Machine-learning estimates, not calculations

estimated HSE06 predicts that a phosphorus dopant on a tellurium site next to a zirconium dopant on a cadmium site in sphalerite-type CdTe has an association energy ((P_Te-Zr_Cd)^• from P_Te′ + Zr_Cd^••, positive means attraction) of 0.85 eV.
surrogate r²SCAN predicts that bromine diffusing interstitially in garnet Y3Al5O12 (Ia-3d, No. 230) (q=-1) has a migration barrier of 1.07 eV.
ML-predicted r²SCAN predicts that vanadium diffusing interstitially in zinc-blende AlAs (F-43m, No. 216) (q=+1) has a migration barrier of 1.23 eV.
ML-predicted HSE06 predicts that an iodine dopant on an oxygen site next to a manganese dopant on a cerium site in ceria (CeO2) (Fm-3m, No. 225) (remark: shallow levels aren't counted) has a (+1/+2) double donor level below the conduction band of 2.53 eV.
estimated HSE06 predicts that beryllium at a substitutional site next to platinum at a substitutional site in Ge-I has an association energy ((Be_Ge-Pt_Ge)′′ from Be_Ge′′ + Pt_Ge^×, positive means attraction) of 0.27 eV.
ML-HSE06 gives Cl on As's site next to W on Ga's site in zinc-blende GaAs (F-43m) an association energy ((Cl_As-W_Ga)′ from Cl_As^× + W_Ga′, positive means attraction) of 1.07 eV.
estimated HSE06 predicts that Ag on Ga's site next to W on In's site in InGaZnO4 (P2/m) (an ordered alloy) has an association energy ((Ag_Ga-W_In)^•• from Ag_Ga′ + W_In^•••, positive means attraction) of 1.18 eV.
ML-HSE06 gives a beryllium dopant on a magnesium site next to a scandium dopant on a magnesium site in rock-salt MgO an association energy (EF = Ev + Eg/2, positive means attraction) of 0.21 eV.
ML-estimated HSE06 gives P on Si's site next to Sn on Si's site in Si2N2O (Cmc21) an association energy ((P_Si-Sn_Si)′ from P_Si′ + Sn_Si^×, positive means attraction) of 1.39 eV.
ML-estimated r²SCAN gives chromium diffusing interstitially in fluorite-type CaF2 (Fm-3m, No. 225) (q=0) a migration barrier of 1.31 eV.
ML-predicted HSE06 predicts that a boron dopant on a silicon site next to an yttrium dopant on a silicon site in β-Si3N4 (remark: shallow levels aren't counted) has a (0/+1) donor level above the valence band of 0.16 eV.
surrogate HSE06 gives a tin dopant on an aluminum site next to a titanium dopant on an aluminum site in wurtzite AlN an association energy (neutral pair from neutral constituents, positive means attraction) of 0.66 eV.
ML-HSE06 gives the copper interstitial next to the vanadium interstitial in Si-I an association energy ((Cu_i-vanadium_i)^× from Cu_i^× + vanadium_i^×, positive means attraction) of 0.93 eV.
ML-estimated HSE06 gives a magnesium dopant on a silicon site next to the beryllium interstitial in α-quartz SiO2 (P3_221, No. 154) (remark: shallow levels aren't counted) a (−1/0) acceptor level above the valence band of 6.4 eV.
ML-HSE06 gives the nitrogen interstitial next to the nitrogen interstitial in tetragonal SrTiO3 (remark: shallow levels aren't counted) a (0/+2) transition level above the valence band of 1.93 eV.
ML-HSE06 predicts that an iron dopant on a zirconium site next to an yttrium dopant on a zirconium site in HfZrO4 (Pc, No. 7) (ordered alloy structure) has an association energy ((Fe_Zr-Y_Zr)^• from Fe_Zr^• + Y_Zr^×, positive means attraction) of 0.36 eV.